Estimates, from a fitted model

For each compound: ML-estimated volume per atom [Å³/atom]; ML-estimated bulk modulus [GPa]
BrMo3S4, 18.94 63
Be6Fe9O23PbRb3, 12.22 110
BiCaF6Tl, 16.07 43
CdH9B4Br2I3O, 18.31 11
H24NiN8Cl2, 8.83 18
Cl21Mn3Nb2Ta, 25.4 15
K1.3As0.7SbAu (Cmcm), 30.7 23
EuSF, 17.61 90
monoclinic ClFeH2O2 (P2_1/m), 12.31 31
orthorhombic AsNdSn (Pnma), 25.4 69
KPSe4Sr, 29.7 21
orthorhombic Cu2O2S11Ti2 (Pnma), 20.5 27
CrH3I2O8, 12.09 34
InYbBr3, 33.2 18
CuKP3Se4Zr3, 22.1 60
Sr7Zn3, 40.9 18
AlCuF6Na, 11.58 60
ClIn4La3, 28.0 59
AlNaO6W2, 10.63 180
NaScCO3F2, 12.22 53
Sr2PH8C5SO8, 10.99 30
As6Y3Zn2, 21.5 74
GaK3Sb2, 36.7 17
Ge2Na4O19W7, 11.53 150